{"formula": "PbPmF7", "sg": "P-1", "xc": "ML-r2SCAN+rVV10", "remark": "4f levels left out", "predicted dE_g^dir/d ln V [eV]": -1.35}
{"formula": "Na4SiO4", "sg": "P-1", "xc": "ML-r2SCAN", "predicted dE_g^dir/d ln V [eV]": -4.86}